Compound & Symmetry & Case & Method & Ionization energy [eV] \\
\hline
Sc4Cr5MoO24 & Cmm2 & (010) surface, from the bulk band edges & ML-r2SCAN+rVV10 & 8.70 \\
SrB$_{2}$Se$_{4}$ & R-3 & (01-12) slab, from the bulk band edges & ML-HSE06 & 6.59 \\
KLiThS3 & Cmcm & (150) surface, from the bulk band edges & ML-r2SCAN+rVV10 & 5.57 \\
BaZnCl4 & Pbcn & (010) surface, from the bulk band edges & ML-HSE06 & 8.39 \\
BeCuLi$_{3}$S$_{3}$ & Cm & (010) slab, from the bulk band edges & ML-HSE06 & 5.16 \\
MoScSr$_{4}$O$_{8}$ & P2/m & (001) slab, from the bulk band edges & ML-HSE06 & 2.84 \\
Sr$_{16}$SiGe$_{3}$N$_{16}$ & P-1 & (001) slab, from the bulk band edges & ML-r2SCAN & 1.89 \\
Pd(NbF6)2 & P-1 & (01-2) surface, from the bulk band edges & ML-r2SCAN+rVV10 & 8.95 \\
Zn$_{5}$TeSe$_{4}$ & I-4 & (001) slab, from the bulk band edges & ML-r2SCAN+rVV10 & 5.57 \\
Mg$_{4}$Si$_{7}$O$_{18}$ & Cccm & (131) slab, from the bulk band edges & ML-r2SCAN & 7.70 \\
Cs2Ni2W3O12 & P213 & (100) surface, from the bulk band edges & ML-r2SCAN & 6.70 \\
Sr2Cu2HfSe5 & C2/m & (20-1) surface, from the bulk band edges & ML-r2SCAN & 5.25 \\
CdBeS2 & P41212 & (100) surface, from the bulk band edges & ML-HSE06 & 6.78 \\
ZrGa$_{24}$Si$_{7}$C$_{8}$N$_{24}$ & Cm & (111) slab, from the bulk band edges & ML-HSE06 & 5.93 \\
In$_{5}$AsSe$_{9}$ & P6$_{3}$cm & (21-30) slab, from the bulk band edges & ML-r2SCAN+rVV10 & 5.73 \\
MnHfF6 & C2/m & (20-1) surface, from the bulk band edges & ML-HSE06 & 8.62 \\